ML-HSE06 gives tetragonal scandium copper ruthenium oxide Sc9Cu2RuO18 [P4/m] an estimated energy band gap of 2.5 eV.
ML-r2SCAN+rVV10 with HSE06 band edges predicts that Fe(110) bonded to Y2SiO5(001) has an n-type Schottky barrier height of 2.9 eV.
ML-r2SCAN+rVV10 predicts that glassy La22.2Al10.5Sr9.2O58.2 (remark: a learned potential made the glass) has an E_form of -3.5 eV atom⁻¹.
ML-r2SCAN+rVV10 predicts that the Cmcm ScGe(010)/P3_121 AlPO4(0001) interface (remark: this method failed a lab check) has a work of separation of 2.0 J m⁻².
ML-r2SCAN+rVV10 predicts that Rh(111) bonded to corundum-structured Al2O3(11−20) (remark: this method failed a lab check) has a work of separation of 1.5 J m⁻².
ML-HSE06 predicts that the point defect K_Ba in orthorhombic barium digermanate [Cmce] (remark: further charges may be stable) has an acceptor level (-/0) above E_v of 0.7 eV.
ML-r2SCAN+rVV10 gives amorphous Hf66La23Zr11 oxide (remark: a learned potential made the glass) a volumetric mass density of 8.2 g/cm³.
ML-HSE06 on a learned potential's paths predicts that oxygen diffusion via vacancies in perovskite YScO3 (ion charge: -2, path: the easiest) has an E_m of 0.5 eV.
ML-r²SCAN gives Ti5Rh [C2/m] a compression modulus of 133 GPa.
ML-r²SCAN gives tetragonal lanthanum aluminum phosphide La2AlP3 [I-4m2] (at 300 K) a lattice thermal conductivity without isotope scattering of 4 W/(m·K).
ML-r²SCAN gives tetragonal intermetallic YMgBa [I4/mmm] a formation energy from the elements of 0.0 eV atom⁻¹.
ML-RPBE predicts that a (20-21) slab of hexagonal lithium copper silicide LiCuSi [P6_3/mmc] has a C adsorption energy (RPBE) of 3.1 eV.
ML-r²SCAN predicts that the (010) surface of Rb24Ca3HgCl32 [C2/c] has a surface energy σ of 0.2 J m⁻².
ML-r2SCAN+rVV10 gives the (001) surface of SbGeS [P4/nmm] a work function of 4.6 eV.
ML-r2SCAN+rVV10 with HSE06 band edges predicts that Ia-3 La2O3(110) contacted by I4/mmm ZrH2(101) (remark: this method failed a lab check) has an n-type Schottky barrier height of 1.2 eV.
ML-r²SCAN predicts that hexagonal CuCo10In3La3Ge4 [P-62m] has an estimated energy band gap of 0.0 eV.
ML-r2SCAN+D3 predicts that glassy GaSiTe (atomic ratio Ga:Si:Te = 11:20:69) (remark: a learned potential made the glass) has an E_form of 0.0 eV atom⁻¹.
ML-r²SCAN gives SrSi on InGaP2(001) an interfacial energy γ of -0.6 J m⁻².
ML-HSE06 + spin-orbit coupling predicts that the interface of In0.0625Al0.9375N with In0.0625Al0.625Ga0.3125N, strained to ZnO (10−10) (remark: this method failed a lab check) has an E_c(second layer) - E_c(first layer) of -0.4 eV.
ML-r2SCAN with HSE06's shift gives glassy Mg17.6Al16.8P6.5O59.1 (remark: a learned potential made the glass; this method failed a lab check) an estimated optical band gap (Tauc) of 5.5 eV.
ML-DD-RSH-CAM predicts that the point defect Al_Zr in monoclinic Zr3O3N2 [Cm] (remark: further charges may be stable) has an acceptor level (-/0) above E_v of 0.9 eV.
ML-r²SCAN gives monoclinic rhodium palladium germanide Rh3PdGe4 [Pm] a compression modulus of 162 GPa.
ML-r²SCAN gives cubic ordered FeGa0.5Al0.5 [Pm-3m] an intraband plasma frequency of 3.8 eV.
ML-r2SCAN+rVV10 predicts that monoclinic gold aluminum sulfide AuAlS2 [C2/c] has a formation energy from the elements of -0.8 eV atom⁻¹.